ML-r2SCAN predicts that the (100) surface of NdRhSn3 (space group I4mm) has a vacuum work function of 4.10 eV.
ML-HSE06 gives a V$_{\mathrm{Bi}}$ center in monoclinic BiNa$_2$SbS$_4$ (space group #11) (remark: further charges may be stable) a (0/-) thermodynamic transition level above the valence band edge of 0.36 eV.